# Learned estimates of DFT results for real and hypothetical materials (not simulated directly)

ML-r2SCANh run on FeNO4 (space group C2221) (remark: without LO-TO splitting) finished: highest-frequency Γ mode without LO–TO splitting = 1488 1/cm
ML-DFT-r2SCAN run on Ba4Mg(CN2)4F2 (space group P21/c) (remark: without LO-TO splitting) finished: highest-frequency Γ mode without LO–TO splitting = 2111 1/cm
ML-DFT-r2SCAN run on HoAsO4 (space group I41/amd) (remark: without LO-TO splitting) finished: highest-frequency Γ mode without LO–TO splitting = 902 1/cm
ML-DFT-r2SCAN run on potassium monophosphide (space group P2₁2₁2₁, no. 19) (remark: without LO-TO splitting) finished: highest-frequency Γ mode without LO–TO splitting = 377 1/cm
ML-DFT-r2SCAN run on YBi₃O₆ (space group Ia3̄, no. 206) (remark: without LO-TO splitting) finished: highest-frequency Γ mode without LO–TO splitting = 595 1/cm
ML-DFT-r2SCAN run on Co5O8 (space group C2) (remark: without LO-TO splitting) finished: highest-frequency Γ mode without LO–TO splitting = 693 1/cm
ML-HSEsol run on CuSiO3 (space group P-1) (remark: without LO-TO splitting) finished: highest-frequency Γ mode without LO–TO splitting = 1093 1/cm
ML-r2SCAN+U run on Zn2SV3O8 (space group R-3) (remark: without LO-TO splitting) finished: highest-frequency Γ mode without LO–TO splitting = 785 1/cm